Surrogate-model predictions:

crystal	symmetry	functional	remark	highest zone-center phonon frequency [cm⁻¹]
Mg2ZrSn2Ru2Rh	F-43m	ML-HSE06	without LO-TO splitting	282
BaFe2O3	Cmmm	ML-PBEsol+U	without LO-TO splitting	581
RuS2	P42/mnm	ML-r2SCAN	without LO-TO splitting	448
hexagonal intermetallic Sr<sub>3</sub>Zn<sub>3</sub>Os<sub>2</sub>Pt	P-6m2, No. 187	ML-r2SCAN+rVV10	without LO-TO splitting	234
double perovskite CuO<sub>6</sub>Sr<sub>2</sub>Te	-	ML-r2SCAN+U	without LO-TO splitting	725
monoclinic CdMg<sub>2</sub>Mn<sub>3</sub>Pa<sub>3</sub>Se<sub>12</sub>	Cc, No. 9	ML-r2SCAN	without LO-TO splitting	258
triclinic strontium tungsten nitride (Sr<sub>2</sub>WN<sub>3</sub>)	P-1, No. 2	ML-r2SCAN	without LO-TO splitting	910
monoclinic Cu<sub>2</sub>C<sub>2</sub>N<sub>3</sub>H<sub>2</sub>I<sub>2</sub>	C2/c, No. 15	ML-r2SCAN	without LO-TO splitting	3295